Estimates for ideal, clean interfaces

Within ML-r2SCAN+rVV10, TiSi2(001) (Cmcm)/tetragonal CuInSe2(101) (remark: this method failed a lab check: work of separation) is found to have a work of separation of 1.3 J/m².
Within ML-r2SCAN+rVV10, cubic CoSi(110)/orthorhombic PtO2(100) (remark: this method failed a lab check: work of separation) is found to have a work of separation of 3.9 J/m².
zircon-type TaBO4(110)/hexagonal SrAgP(10-10) was studied in ML-r2SCAN+rVV10, where its work of separation equals 0.7 J/m².
orthorhombic Pt3Ge2(001)/TiSi2(111) (Fddd) was studied in ML-r2SCAN+rVV10, where its work of separation equals 2.1 J/m².
tetragonal FePd(001)/tetragonal NbTe4(110) was studied in ML-r2SCAN+rVV10, where its work of separation equals 2.1 J/m².
Within ML-r2SCAN+rVV10, face-centered cubic Au(111)/MgCu2-type ZrW2(110) is found to have a work of separation of 4.2 J/m².
Fm-3m HfN(100) on P213 FeSi(100) was studied in ML-r2SCAN+rVV10 (remark: this method failed a lab check: work of separation), where its work of separation equals 4 J/m².
Cmcm YSi(010) on Pnma ZrPtGe(101) was studied in ML-r2SCAN+rVV10, where its work of separation equals 2.4 J/m².